Estimated by a model fitted to DFT

When PtSn2(111) on SiTe2(0001) is calculated with ML-estimated r²SCAN+rVV10, the work of separation is 0.64 J/m².

We ran ML-estimated r²SCAN+rVV10 on R-3m SrCN2(01-12) on R-3c LaAlO3(10-14) and found that its work of separation is 1.27 J/m².

When Im-3m W(100) on R3c ZnSnO3(11-20) is calculated with ML-estimated r²SCAN+rVV10 (remark: this method failed a lab check: work of separation), the work of separation is 3.75 J/m².

We ran ML-estimated r²SCAN+rVV10 on WC(11-20) on PbBrF(001) (remark: this method failed a lab check: work of separation) and found that its work of separation is 0.93 J/m².

When NiSb2(010) on NaLuS2(10-14) is calculated with ML-estimated r²SCAN+rVV10 (remark: this method failed a lab check: work of separation), the work of separation is 0.43 J/m².

We ran ML-estimated r²SCAN+rVV10 on Pm-3m HoMg(100) on P213 RhSi(110) and found that its work of separation is 3.32 J/m².

We ran ML-estimated r²SCAN+rVV10 on Im-3m W(110) on P-4m2 CdZnTe2(100) [zincblende (110)] (remark: this method failed a lab check: work of separation) and found that its work of separation is 1.88 J/m².

We ran ML-estimated r²SCAN+rVV10 on Pt(110) on Fe3O4(110) and found that its work of separation is 3 J/m².

When Fm-3m PrH2(111) on P-6m2 TaN(10-10) is calculated with ML-estimated r²SCAN+rVV10, the work of separation is 2.19 J/m².

When P4/nmm LaCuOSe(100) on Fm-3m MgO(100) is calculated with ML-estimated r²SCAN+rVV10, the work of separation is 0.68 J/m².

When I-42d AgInTe2(110) on P42/mnm MgF2(110) is calculated with ML-estimated r²SCAN+rVV10, the work of separation is 0.48 J/m².

We ran ML-estimated r²SCAN+rVV10 on Pd3S(001) on Bi2Te2S(0001) (remark: this method failed a lab check: work of separation) and found that its work of separation is 1.26 J/m².